Machine-learning estimates, not calculations

| formula | symmetry | case | theory | result |
|---|---|---|---|---|
| wurtzite GaN | P63mc, no. 186 | pair made of the H interstitial and the Na interstitial | ML-HSE | binding energy (positive if they attract) (between neutral defects) 1.66 eV |
| m-HfO2 | - | pair made of Te replacing O and Y replacing Hf | ML-HSE | binding energy (positive if they attract) (Te_O(+8) + Y_Hf(-1) → Te_O–Y_Hf(+7)) 2.02 eV |
| wurtzite ZnO | P63mc | Ge on Zn's site next to P on O's site | ML-predicted HSE | binding energy (positive if they attract) (Ge_Zn(+2) + P_O(-1) → Ge_Zn–P_O(+1)) 1.8 eV |
| HfSiO4 | I41/amd, no. 141 | pair made of a Hf-on-Si antisite defect and the Co interstitial | estimated HSE | binding energy (positive if they attract) (Hf_Si(-1) + Co_i(-1) → Hf_Si–Co_i(-2)) 0.86 eV |
| zincblende ZnS | - | pair made of Al replacing Zn and the K interstitial | ML-HSE | binding energy (positive if they attract) (Al_Zn(+1) + K_i(-1) → Al_Zn–K_i(0)) 0.72 eV |
| diamond cubic Si | Fd-3m | interstitial Mn next to interstitial Mn | surrogate HSE | binding energy (positive if they attract) (Mn_i(0) + Mn_i(+1) → Mn_i–Mn_i(+1)) 1.04 eV |
| zircon-type ZrSiO4 | - | pair made of Ag replacing Si and F replacing O | estimated HSE | binding energy (positive if they attract) (Ag_Si(-2) + F_O(+1) → Ag_Si–F_O(-1)) 1.95 eV |
| 4H-SiC | - | pair made of Mg replacing C and Te replacing C | ML-HSE | binding energy (positive if they attract) (Mg_C(-2) + Te_C(+2) → Mg_C–Te_C(0)) 1.88 eV |